These calculated values have been blurred a little, so none is exact

baddeleyite-type HfO2, vacancy–In complex (Vac(O)–In(Hf)) by approximate HSE06 => trap depth Ec − Et (1+/1-) 2.03 eV
HfSiO4 (space group I41/amd), N on O's site next to Ti on Hf's site by approximate HSE06 (remark: N_O–Ti_Hf(+5) may not be converged; N_O–Ti_Hf(+4) may not be converged; the host may rearrange around N_O–Ti_Hf(+4); the host may rearrange around N_O–Ti_Hf(+5)) => trap depth Ec − Et (5+/4+) 6.88 eV
β-Ga2O3 (space group No. 12), Ti–C complex (Ti(Ga)–C(O)) by approximate HSE06 (remark: C_O–Ti_Ga(+6) has rearranged away from the named sites; C_O–Ti_Ga(+6) may not be converged; the host may rearrange around C_O–Ti_Ga(+5); C_O–Ti_Ga(+5) may not be converged; the host may rearrange around C_O–Ti_Ga(+6)) => trap depth Ec − Et (6+/5+) 2.99 eV
ZrSiO4 (space group I41/amd), vacancy of O next to a vacancy of O by approximate HSE06 => donor ionization energy (1+/0) 2.56 eV
4H-SiC (space group P63mc), Ga on Si's site next to a vacancy of Si by approximate HSE06 (remark: Ga_Si–v_Si can rearrange into a lower defect) => trap depth Ec − Et (2-/3-) 0.43 eV
ceria (CeO2) (space group No. 225), Sc replacing Ce (Sc(Ce)) by approximate HSE06 (remark: the host may rearrange around Sc_Ce(+1); the host may rearrange around Sc_Ce(+2)) => trap depth Ec − Et (2+/1+) 3.1 eV
GaN, Ca–Al complex (Ca(Ga)–Al(Ga)) by approximate HSE06 => trap depth Ec − Et (0/1-) 2.68 eV
hexagonal La2O3 (space group P-3m1), Al on La's site next to N on O's site by approximate HSE06 => trap depth Ec − Et (4+/2+) 3.27 eV